A fitted model's guesses for possibly hypothetical materials:

ML-r²SCAN run on P2PtRb3 (C2/c) finished: electron-phonon resistivity at 300 K = 106 μΩ cm
ML-r2SCAN+rVV10 run on a-SiO2-Al2O3-ZrO2-P2O5 (molar ratio 42.5:19.4:32.5:5.6) (remark: a learned potential made the glass) finished: mass per unit volume = 3.29 g/cm³
ML-r2SCAN+rVV10 with HSE06 band edges run on Pnma Ni2Si(001) on P-3m1 Er2O2Se(0001) (remark: this method failed a lab check; 4f levels left out) finished: φ_Bn = 1.49 eV
ML-r²SCAN run on AgHfS7Y3 (P6_3) (remark: without LO-TO splitting) finished: highest optical phonon frequency at Γ = 372 cm^-1
ML-r2SCAN+rVV10 run on RuAl(110) on In2O3(01−12) (corundum structure) (remark: this method failed a lab check) finished: interfacial cleavage energy = 2.21 J m⁻²
ML-r²SCAN run on Cd2S3Zn (Cmc2_1) finished: isotropic average of the lattice thermal conductivity tensor at 300 K without isotopic disorder (phonon Boltzmann equation, r2SCAN meta-GGA) = 8.7 W/(m K)
ML-r²SCAN run on Au, Zn at infinite dilution finished: dissolution energy from the elemental solute = -0.53 eV
ML-r²SCAN run on Ag3CdGa2Se6 (Pm) finished: shear modulus G = 13.1 GPa